| Crystal | Method | Remark | Density [g/cm^3] |
|---|---|---|---|
| amorphous Hf0.37Lu0.34Mg0.29O0.631N0.606 | ML-r2SCAN+rVV10 | a learned potential made the glass | 8.35 |